Sc2Zn3CuGa4 (P-4m2) | ML-r²SCAN | states at Fermi level: 0.312 per eV per atom